{"compound": "AgMg2GaTe4", "space_group": "I-42m", "system": "(102) surface", "method": "ML-r2SCAN", "valence band maximum below the vacuum level [eV]": 5.57}
{"compound": "CoAl(110) on MgO(110) (rock salt structure)", "method": "ML-r2SCAN+rVV10 with HSE06 band edges", "barrier height ΦBn [eV]": 2.89}